Estimated by a model fitted to DFT

Compound  Space group  System  Functional  Remark  Result
CdTe  F-43m  Sn migration by the vacancy mechanism, zinc-blende, on Cd's site, paired with a vacancy of Cd, charge 0  ML-estimated r²SCAN  -  migration barrier 1.46 eV
rutile titania  -  carbon–carbon defect pair (C<sub>Ti</sub>–C<sub>i</sub>)  estimated HSE  -  binding energy (positive if they attract) (C_Ti(0) + C_i(+2) → C_Ti–C_i(+2)) 2.72 eV
diamond-cubic carbon  -  interstitial zinc (Zn<sub>i</sub>) diffusion, q=0  estimated HSE  -  migration barrier 1.71 eV
sapphire (aluminium oxide)  -  carbon–tellurium defect pair (CO–TeO)  ML-estimated HSE  -  binding energy (positive if they attract) (C_O(0) + Te_O(0) → C_O–Te_O(0)) 1.85 eV
2H-tungsten diselenide  P6<sub>3</sub>/mmc  niobium–copper defect pair (Nb<sub>W</sub>–Cu<sub>i</sub>)  surrogate HSE  -  binding energy (positive if they attract) (Fermi level at mid-gap) 0.49 eV
wurtzite zinc(II) oxide  -  interstitial helium (He<sub>i</sub>) diffusion, q=+2  ML-HSE  -  migration barrier 1.13 eV
c-boron nitride  -  phosphorus–beryllium defect pair (P<sub>N</sub>–Be<sub>i</sub>)  ML-predicted HSE  shallow levels aren't counted  transition level above valence band (+2/+1) 3.88 eV
HfO2  P21/c  P migration by the vacancy mechanism, monoclinic, on O's site, paired with a vacancy of O, charge +3  surrogate r²SCAN  -  migration barrier 2.51 eV
monoclinic gallia  -  hafnium–tantalum defect pair (HfGa–TaGa)  ML-estimated HSE  shallow levels aren't counted  transition level above valence band (+3/+2) 2.97 eV
hexagonal gallium(III) nitride  -  scandium–selenium defect pair (ScGa–SeN)  estimated HSE  -  binding energy (positive if they attract) (Sc_Ga(0) + Se_N(+1) → Sc_Ga–Se_N(+1)) -0.03 eV
diamond cubic silicon  -  palladium–carbon defect pair (Pd<sub>Si</sub>–C<sub>i</sub>)  ML-estimated HSE  -  binding energy (positive if they attract) (Pd_Si(+1) + C_i(0) → Pd_Si–C_i(+1)) 1.42 eV
Al  Fm-3m  As migration by the vacancy mechanism, fcc, on Al's site, paired with a vacancy of Al  estimated r²SCAN  -  migration barrier 0.88 eV
alpha-quartz SiO2  P3221  P on Si's site next to Sr on Si's site  surrogate HSE  -  binding energy (positive if they attract) (P_Si(-1) + Sr_Si(-2) → P_Si–Sr_Si(-3)) -0.08 eV
4H-SiC  P63mc  Se on Si's site next to interstitial C  ML-predicted HSE  shallow levels aren't counted  transition level above valence band (0/-1) 3.03 eV
diamond-cubic germanium  Fd-3m  sodium–copper defect pair (Na<sub>Ge</sub>–Cu<sub>i</sub>)  surrogate HSE  -  binding energy (positive if they attract) (Na_Ge(-2) + Cu_i(+1) → Na_Ge–Cu_i(-1)) 1.07 eV
monoclinic zirconium oxide  P2<sub>1</sub>/c  calcium–silicon defect pair (CaZr–SiO)  surrogate HSE  -  binding energy (positive if they attract) (Ca_Zr(-2) + Si_O(+2) → Ca_Zr–Si_O(0)) 1.59 eV
cubic yttrium(III) oxide  Ia-3  scandium–vacancy defect pair (ScY–VY)  ML-predicted HSE  shallow levels aren't counted  transition level above valence band (+1/0) 1.07 eV
rhombohedral yttrium oxyfluoride  -  interstitial platinum (Pt<sub>i</sub>) diffusion, q=+1  surrogate HSE  -  migration barrier 1.55 eV
zinc-blende Si<sub>0.5</sub>Ge<sub>0.5</sub>  -  arsenic–gallium defect pair (AsSi–GaGe), compositionally ordered alloy  estimated HSE  -  binding energy (positive if they attract) (Fermi level at the conduction band's bottom) 0.62 eV
ZrSiO4  I41/amd  Al on Si's site next to interstitial Fe  ML-estimated HSE  -  binding energy (positive if they attract) (Al_Si(-1) + Fe_i(0) → Al_Si–Fe_i(-1)) 0.22 eV
molybdenite (molybdenum(IV) sulfide)  P6<sub>3</sub>/mmc  scandium–titanium defect pair (ScMo–TiMo)  surrogate HSE  shallow levels aren't counted  transition level above valence band (-1/-2) 0.5 eV
wurtzite AlN  P63mc  As on Al's site next to P on Al's site  ML-estimated HSE  -  binding energy (positive if they attract) (As_Al(0) + P_Al(+2) → As_Al–P_Al(+2)) 0.63 eV
tetragonal stannous oxide  -  phosphorus–hydrogen defect pair (P<sub>O</sub>–H<sub>i</sub>)  surrogate HSE  -  binding energy (positive if they attract) (Fermi level at mid-gap) 0.61 eV
CuAu-I ordered In<sub>0.5</sub>Ga<sub>0.5</sub>As  -  potassium–nitrogen defect pair (K<sub>Ga</sub>–N<sub>i</sub>), compositionally ordered alloy  ML-estimated HSE  shallow levels aren't counted  transition level above valence band (0/-1) 0.24 eV
zinc-blende ZnSe  -  interstitial germanium (Ge<sub>i</sub>) diffusion, q=-2  surrogate r²SCAN  -  migration barrier 0.84 eV
ordered Hf<sub>0.5</sub>Zr<sub>0.5</sub>O<sub>2</sub>  Pc  magnesium–titanium defect pair (MgZr–TiHf), compositionally ordered alloy  ML-predicted HSE  -  binding energy (positive if they attract) (Mg_Zr(-2) + Ti_Hf(-1) → Mg_Zr–Ti_Hf(-3)) -0.21 eV
rhombohedral lanthanum aluminum oxide  -  yttrium–cobalt defect pair (Y<sub>Al</sub>–Co<sub>i</sub>)  ML-HSE  -  binding energy (positive if they attract) (between neutral defects) 0.27 eV
hexagonal lanthanum(III) oxide  -  sulfur–strontium defect pair (SO–SrLa)  surrogate HSE  shallow levels aren't counted  transition level above valence band (+1/-1) 2.23 eV
MgO  Fm-3m  Sn on Mg's site next to a vacancy of O  ML-predicted HSE  shallow levels aren't counted  transition level above valence band (+1/0) 4.79 eV
orthorhombic disilicon dinitride oxide  -  interstitial carbon (C<sub>i</sub>) diffusion, q=+2  ML-estimated r²SCAN  -  migration barrier 1.35 eV
cubic gallium(III) phosphide  -  carbon–selenium defect pair (CP–SeP)  surrogate HSE  -  binding energy (positive if they attract) (Fermi level at the valence band's top) 0.39 eV